Estimates, from a fitted model

The ML-estimated band-gap energy of KNbCu₄Se₄O₁₅ at room temperature is 2.8 electronvolts.